Estimated by a model fitted to DFT

ML-estimated HSE06 run on InGaZnO4 (P2/m), Cd_In-Li_Zn pair, an ordered alloy (remark: shallow levels aren't counted) finished: thermodynamic 0/-1 level above the valence band = 0.64 eV
ML-r2SCAN run on SnO (P4/nmm), Ag migration by the interstitial mechanism, tetragonal, charge +2 finished: activation energy for migration = 0.53 eV
ML-predicted HSE06 run on diamond cubic Si, O atom occupying a Si site paired with an O interstitial finished: fixed-charge binding energy for O_Si(+1) + O_i(0) → O_Si–O_i(+1) = 1.1 eV
ML-predicted HSE06 run on β-Ga2O3, Mo substituting for Ga and the Zn_Ga substitutional defect side by side (remark: shallow levels aren't counted) finished: +2/+1 level, VBM-referenced = 1.75 eV
ML-HSE06 run on HfO2 (Pca21), substitutional In on the Hf sublattice paired with substitutional Si on the Hf sublattice (remark: shallow levels aren't counted) finished: -2/-3 thermodynamic level below the CBM = 0.87 eV
estimated HSE06 run on SiO2 (P3221), P migration by the interstitial mechanism, α-quartz, charge +3 finished: activation energy for migration = 1.2 eV
estimated r2SCAN run on ZrO2 (P42/nmc), -1 state of Au in interstitial configuration, tetragonal finished: migration enthalpy = 1.33 eV
ML-HSE06 run on wurtzite ZnO, complex of Ga substituting for Zn and Mo on the Zn site finished: pair binding energy for a Fermi level at mid-gap = -0.91 eV